1. amorphous SiO2/HfO2 with an oxide layer of 50% In and 50% Ga: ML-DFT (r2SCAN) (remark: a learned potential made the glass; this method failed a lab check; the HfO2 is largely crystalline) Vth change -0.038 V
2. tetragonal ZrTi2FeBi4Os12 [P4/mmm]: ML-DFT (r2SCAN) shear modulus of elasticity 80 GPa
3. amorphous Hf38Sc30Ge17Ti15 oxide: ML-DFT (r2SCAN) (remark: a learned potential made the glass) low-frequency dielectric constant 18.1
4. non-crystalline Ga30Sb15S27Se28: ML-r²SCAN+D3 (remark: a learned potential made the glass) predicted E_gap (excl. tail states) 1.83 eV
5. β-(Al0.375Ga0.625)2O3/β-AlIn0.5Ga0.5O3 heterojunction, pseudomorphic on β-Ga2O3(−201): an ML model of a dielectric-dependent hybrid + spin-orbit coupling (remark: this method failed a lab check) VBO (first layer relative to the second layer) -0.35 eV
6. hexagonal Sn2(PO4)Br [P-6m2]: ML-r²SCAN+rVV10 formation energy from the elements -1.76 eV atom⁻¹
7. rhombohedral MgCdTeSe [R3m], Ga replacing Mg, growth conditions giving the lowest defect formation energy: ML-r²SCAN+rVV10 with HSE06 band edges (remark: further charges may be stable) midgap formation energy 0.39 eV
8. Fm-3m KF(100) on R-3m Bi2GeTe4(0001): ML-r²SCAN+rVV10 with HSE06 band edges VBO (film relative to the substrate) -2.93 eV
9. trigonal Rh2PtGa2 intermetallic [P-3m1], (01-14) face: ML-DFT (r2SCAN) γ_surf 1.53 J/m^2
10. InP0.6875Sb0.3125/In0.25Al0.75As on In0.8125Al0.1875As(001): ML-HSE06 + spin-orbit coupling (remark: this method failed a lab check) CBO (second layer relative to the first layer) 0.56 eV
11. β-(Al0.75In0.25)2O3/β-Al0.75In0.5Ga0.75O3 heterojunction, pseudomorphic on β-In0.5Al1.5O3(010): an ML model of a dielectric-dependent hybrid + spin-orbit coupling (remark: this method failed a lab check) CBO (second layer relative to the first layer) -0.87 eV
12. Hf5Si3 on BeTe (001): ML-DFT (r2SCAN) energy per unit interface area 0.83 J/m^2